These calculated values have been blurred a little, so none is exact

* hafnon, HfSiO4, single B atom replacing Si paired with one P atom in place of a host Si atom at nearest-neighbour distance: approximate HSE06 charge-conserving binding energy for B_Si(0) + P_Si(+1) → B_Si–P_Si(+1) -0.02 eV
* monoclinic ZrO2 (P21/c), Ca_Zr-Si_Zr complex: approximate HSE06 complex binding energy with E_F at mid-gap 0.74 eV
* hexagonal La2O3, Y at a site normally held by La and one Y atom in place of a host La atom side by side: approximate HSE06 (remark: a level of Y_La(-1) may be missing) complex binding energy for total charge -1 -0.14 eV
* wurtzite GaN, vacancy left by a missing Ga atom immediately neighbouring O occupying one N site: approximate HSE06 energy lowering upon pairing, O_N(+1) + v_Ga(-2) → O_N–v_Ga(-1) 2.5 eV
* α-Al2O3, Ti_Al substitutional defect directly beside substitutional F on the O site: approximate HSE06 complex binding energy, F_O(+1) + Ti_Al(+1) → F_O–Ti_Al(+2) -0.74 eV
* bixbyite Y2O3, O vacancy next to the F-on-O substitution: approximate HSE06 stabilization energy of the pair in F_O(+1) + v_O(+2) → F_O–v_O(+3) -0.58 eV
* tetragonal rutile SnO2, complex of a N_O substitution and substitutional N on the O sublattice: approximate HSE06 defect-pair binding energy for N_O(0) + N_O(0) → N_O–N_O(0) -0.13 eV
* litharge-type SnO, In_Sn-Y_Sn complex: approximate HSE06 binding energy of the neutral pair 0.9 eV